Learned estimates of DFT results for real and hypothetical materials

crystal	symmetry	system	method	remark	result
NaY(SeO4)2	I-4, No. 82	-	ML-DFT-r2SCAN	without LO-TO splitting	top zone-centre optical mode 876 1/cm
Ti3Mn4Si4	Immm, No. 71	-	ML-DFT-r2SCAN	-	enthalpy of formation -0.53 eV atom⁻¹
In3PO4	P63, No. 173	H_i center	ML-r2SCAN with HSE06 band edges	further charges may be stable	transition level ε(0/+1) measured from the VBM 0.58 eV
Pt2Si (diplatinum silicide)	Fm-3m, No. 225	(110) face	ML-DFT-PBEsol	-	work function 5.21 eV
Gd2Os	Pnma, No. 62	-	ML-DFT-r2SCAN	-	enthalpy of formation -0.17 eV atom⁻¹
a-Si18Sb9Te73	-	-	ML-r2SCAN+D3	a learned potential made the glass	energy of formation per atom 0.04 eV atom⁻¹
Zn4MoN4	Pmn21	-	ML-DFT-r2SCAN	-	bulk modulus 150 GPa
MgTa2O4	Pbcn, No. 60	temperature: 300	ML-DFT-r2SCAN	-	Tr(κL)/3 of the isotopically pure material at room temperature (BTE, r2SCAN functional) 25.1 W/(m·K)